Estimates, from a fitted model

Columns: ML-estimated enthalpy of formation [eV/atom]; ML-estimated thermal conductivity [W/(m K)]; ML-estimated highest optical phonon frequency [cm⁻¹]
LiTm10Te9: -1.41 9.3 210
Cs3Ga2I9: -1.15 0.404 199
PtB2 (platinum diboride): -0.08 40.7 856
Sn2Ni7: -0.21 43.9 264
Pd(TeO4)2: -0.83 11.0 813
Cs3BiF6 [#14]: -2.71 0.52 421
Mn3C2: -0.11 13.4 687
HfAl2.1Zn0.9: -0.44 53 326
SrEuCd3Cu2Se7: -1.04 0.91 223
LiEr3Cl2O4: -3.42 3.54 624
Ag5Si4: 0.10 25.6 360
CuIr: 0.07 49.8 227
SnTi2O6: -2.82 10.4 816
Gd2I3N: -1.71 1.25 388
IrO (iridium monoxide): -0.42 48.4 439
Rb2SmSiCl9: -2.12 0.451 471